compound & method & remark & density [g/cm³] \\
\hline
Te–Hf–O glass (22.7 at.% Te, 10.7 at.% Hf and 66.7 at.% O) & ML-r2SCAN+rVV10 & a learned potential made the glass & 6.34 \\
B–Si–Na–O glass (30.2 at.% B, 6.8 at.% Si, 2.8 at.% Na and 60.2 at.% O) & ML-r2SCAN+rVV10 & a learned potential made the glass & 2.05 \\
GaInS glass (atomic ratio Ga:In:S = 12:5:83) & ML-r2SCAN+rVV10 & a learned potential made the glass & 2.62 \\
amorphous Bi51Pb28Zr21 oxide & ML-r2SCAN+rVV10 & a learned potential made the glass & 7.65 \\